Properties predicted by machine learning for known or invented materials (not first-principles results).

Within ML-r2SCAN, non-crystalline Co–Ti–Si–B (48 at.% Co, 30 at.% Ti, 7 at.% Si and 15 at.% B) (remark: a learned potential made the glass; the modulus is about 15% above a fully relaxed glass's) is found to have a Young's modulus of elasticity of 173 GPa. Within ML-r²SCAN+rVV10 with HSE06 band edges, CoAl(110)/SiO2(0001) (quartz structure) is found to have an electron injection barrier of 2.91 eV. PbS2 in R-3m was studied in ML-r²SCAN+rVV10, where its direction-averaged phonon thermal conductivity of the isotopically pure crystal at room temperature from the Boltzmann transport equation with r2SCAN equals 4.3 W/m·K. amorphous Sb33Ge29S38 was studied in ML-r²SCAN+rVV10 (remark: a learned potential made the glass), where its Young's modulus of elasticity equals 31.6 GPa. Within ML-PBE0, Cu3BeO4 in P4_2/mmc is found to have an E_f of -1.24 eV/atom. The (111) surface of SrAg3GaSe4 in P1 was studied in ML-r²SCAN+rVV10, where its surface energy per unit area equals 0.50 J/m^2. The (10-11) surface of TaB6 in P6_3/mmc was studied in ML-r2SCAN, where its surface energy per unit area equals 2.19 J/m^2. F in the Ni matrix (T = 650 K) was studied in ML-r2SCAN, where its ΔG_seg (bulk → GB) equals -1.45 eV. Within ML-r²SCAN with HSE06's shift, Si-B-O-N glass (cation ratio Si:B = 91:9, N/(N+O) = 0.47) (remark: a learned potential made the glass; this method failed a lab check) is found to have an estimated band gap energy by the Tauc method of 5.10 eV. Within ML-r2SCAN, the (001) surface of O2Co2Ga in Immm is found to have a surface energy per unit area of 0.67 J/m^2. Within ML-r²SCAN+rVV10, Ba2MgSbN in P2_1/m is found to have an electron effective mass of 0.49 m_0. Within ML-r²SCAN+rVV10 with HSE06 band edges, F-43m ScPtSb(110) on P212121 As2O5(110) is found to have a valence band step from the substrate to the film of 3.61 eV. an amorphous SiO2/HfO2 stack with an oxide layer whose cations are 75% actinium and 25% tantalum was studied in ML-r2SCAN (remark: a learned potential made the glass; this method failed a lab check; the HfO2 is largely crystalline), where its ΔVT equals -0.496 V. a cubic Ir(100)/cubic PbSe(100) stack was studied in ML-r²SCAN+rVV10 with HSE06 band edges (remark: this method failed a lab check), where its electron injection barrier equals -0.07 eV. Within ML-r2SCAN, the (010) surface of La2Ni4PdO10 in C2/m is found to have a surface energy per unit area of 1.38 J/m^2. Within ML-HSE06, Nb3Si5As in C2 is found to have an estimated VBM–CBM gap of 0.00 eV. Within ML-r2SCAN, Li5Ni3N3 in P-62m is found to have an estimated VBM–CBM gap of 0.00 eV. HfTh2Sn4Au4 in P-4m2 was studied in ML-r2SCAN, where its direction-averaged phonon thermal conductivity of the isotopically pure crystal at room temperature from the Boltzmann transport equation with r2SCAN equals 3.4 W/m·K. Within ML-r²SCANh, Al2CrCuGe2Te8 in I-4 is found to have a high-frequency dielectric constant ε∞ of 11.2. AgGaPtO4 in Imma was studied in ML-r2SCAN, where its estimated VBM–CBM gap equals 1.09 eV. The (110) surface of Ca2Ag3O10 in C2/m was studied in ML-r²SCAN+rVV10, where its surface energy per unit area equals 0.65 J/m^2. Within ML-PBEsol, L21 Co2ZrAl is found to have an estimated VBM–CBM gap of 0.00 eV. Within ML-r2SCAN, the (110) surface of YSb4 in I4/m is found to have a surface energy per unit area of 0.35 J/m^2. Within ML-r2SCAN, the (001) surface of LiZnGa3As4 in P-42m is found to have an E_vac − E_VBM of 4.00 eV. Within ML-HSE06 + spin-orbit coupling, the interface of In0.875Ga0.125As0.4375P0.5625 with In0.625Al0.375As, pseudomorphic on InP(001) (remark: this method failed a lab check) is found to have a valence band step from the second layer to the first layer of -0.04 eV. Y2SnAs in Cmcm was studied in ML-r²SCAN+rVV10, where its E_f equals -1.31 eV/atom. Within ML-r2SCAN, ErReO4 in Pbam is found to have an E_f of -2.65 eV/atom. Ag2MgGeTe4 in I-4 was studied in ML-r2SCAN, where its static relative permittivity equals 12.1. Sr3B5Rh10Se6 in P4mm was studied in ML-r2SCAN, where its plasma frequency equals 2.42 eV. the interface of Al0.375Ga0.625N with In0.125Al0.875N, pseudomorphic on GaN(0001) was studied in ML-HSE06 + spin-orbit coupling (remark: this method failed a lab check), where its valence band step from the second layer to the first layer equals 0.18 eV. Within ML-r2SCAN, AlMo/a-Al2O3 (remark: a learned potential made the glass) is found to have an unrelaxed work of separation of 1.61 J/m^2. Within ML-r²SCAN+U, ZnCo2Sc8O15 in Cmc2_1 is found to have a shear modulus of 67 GPa.